These calculated values have been blurred a little, so none is exact

Q: What does approximate HSE06 give for As on B's site next to Si on B's site in zinc-blende BAs?
A: The complex binding energy, As_B(0) + Si_B(+1) + 2 e⁻ → As_B–Si_B(-1) is 0.35 eV.

Task: estimate the approximate HSE06 result for a complex of an oxygen atom occupying a fluorine site and an extra, interstitial fluorine atom in fluorite CaF2 (remark: O_F–F_i(-2) is lower with its parts further apart).
Answer: -1/-2 level, VBM-referenced 4.63 eV

Q: What does approximate HSE06 give for a nearest-neighbor pair of nitrogen at an oxygen site and substitutional fluorine on the oxygen sublattice in cubic Y2O3?
A: The energy gain upon F_O(+1) + N_O(+2) → F_O–N_O(+3) is -0.45 eV.

Task: estimate the approximate HSE06 result for the B_Al-Sc_Al complex in wurtzite AlN.
Answer: location of ε(+1/0) above the valence band edge 0.87 eV

Q: What does approximate HSE06 give for a complex of substitutional F on the O sublattice and Li substituting for Ga in β-Ga2O3 (space group C2/m)?
A: The +2/+1 ionization level above the VBM is 0.5 eV.

Task: estimate the approximate HSE06 result for B on C's site next to a vacancy of Si in 4H-SiC (space group P63mc) (remark: B_C–v_Si(0) can rearrange into a lower defect; B_C–v_Si(-1) can rearrange into a lower defect; B_C–v_Si can rearrange into a lower defect).
Answer: 0/-1 level below the conduction band minimum 1.99 eV

Task: estimate the approximate HSE06 result for the 1NN complex of O on the N sublattice with the H interstitial in h-BN (space group P63/mmc).
Answer: +1/0 thermodynamic level (from VBM) 0.96 eV

Q: What does approximate HSE06 give for beryllium at a carbon site next to germanium substituting for carbon in diamond?
A: The transition level above valence band (0/-1) is 4.34 eV.

Q: What does approximate HSE06 give for a nearest-neighbor pair of a hydrogen atom at an interstitial site and a vacant oxygen site in sapphire (Al2O3) (remark: the atom fills the vacancy)?
A: The +1/-1 thermodynamic level (from VBM) is 6.91 eV.

Task: estimate the approximate HSE06 result for a nearest-neighbor pair of a Ti vacancy and a La atom occupying a Sr site in tetragonal SrTiO3 (space group I4/mcm) (remark: sensitive to the host's soft mode; the perfect host can distort, which the reference lacks; the host may rearrange around La_Sr–v_Ti(0); La_Sr–v_Ti can rearrange into a lower defect; the host may rearrange around v_Ti(0); v_Ti can rearrange into a lower defect).
Answer: charge-neutral pair binding energy 2.07 eV

Q: What does approximate HSE06 give for interstitial Fe adjacent to substitutional Au on the Si site in silicon?
A: The binding energy (positive if they attract) (between neutral defects) is 1.11 eV.

Task: estimate the approximate r2SCAN result for interstitial nickel diffusion in InP (space group F-43m) (zinc-blende, charge 0).
Answer: migration barrier (in all three dimensions) 0.51 eV

Q: What does approximate HSE06 give for O on Se's site next to interstitial H in bulk 2H-WSe2?
A: The 0/-1 level below the conduction band minimum is -0.32 eV.

Q: What does approximate HSE06 give for the nearest-neighbour pair of substitutional Li on the Be site and Li at a site normally held by Be in wurtzite BeO?
A: The binding energy associated with Li_Be(0) + Li_Be(+1) → Li_Be–Li_Be(+1) is 0.32 eV.

Q: What does approximate HSE06 give for the Al_Hf-Ba_Hf pair in monoclinic HfO2 (space group P21/c)?
A: The reaction energy gain for Al_Hf(-1) + Ba_Hf(-2) → Al_Hf–Ba_Hf(-3) is 0.62 eV.

Q: What does approximate HSE06 give for a complex of one H atom in an interstitial position and a single H interstitial at nearest-neighbour separation in hexagonal La2O3?
A: The pair binding energy at total charge +2 is 0.26 eV.

Task: estimate the approximate HSE06 result for Si on Al's site next to interstitial H in rhombohedral LaAlO3 (space group R-3c) (remark: Si_Al–H_i(+2) is lower with its parts further apart).
Answer: energy of the +2/0 transition above the valence band top 3.82 eV

Task: estimate the approximate HSE06 result for Ga on Sb's site next to Ga on Sb's site in zinc-blende GaSb.
Answer: thermodynamic charge transition level (-2/-3) from the valence band 0.91 eV

Task: estimate the approximate HSE06 result for a complex of Mg at a site normally held by Ga and Mn substituting for Ga at nearest-neighbour separation in wurtzite GaN (space group P63mc).
Answer: pair binding energy at total charge -1 -0.17 eV

Task: estimate the approximate r2SCAN result for Ge on Mo moving with a neighbouring V_Mo in Mo (bcc).
Answer: migration enthalpy (in all three dimensions) 2.37 eV

Task: estimate the approximate r2SCAN result for diffusing Pd interstitials, q = 0 in zinc-blende GaAs.
Answer: migration barrier (in all three dimensions) 0.18 eV

Task: estimate the approximate HSE06 result for Si on Hf's site next to Ta on Hf's site in Hf0.5Zr0.5O2 in hafnia's polar orthorhombic form, with Hf and Zr in alternate (001) planes (remark: some electrons of Si_Hf–Ta_Hf(-4) may be the host's own; Si_Hf–Ta_Hf(-4) may not be converged; some electrons of Si_Hf(-2) may be the host's own).
Answer: binding energy for Si_Hf(-2) + Ta_Hf(-2) → Si_Hf–Ta_Hf(-4) -0.06 eV

Q: What does approximate HSE06 give for Ge in place of one Zr atom paired with a Ti_Zr substitution in monoclinic ZrO2 (space group P21/c)?
A: The binding energy of the pair in charge state +1 is 0.35 eV.

Q: What does approximate r2SCAN give for substitutional Nb on the Au sublattice diffusing with a Au vacancy in Au (space group Fm-3m) (fcc)?
A: The kinetic barrier to long-range diffusion (in all three dimensions) is 1.57 eV.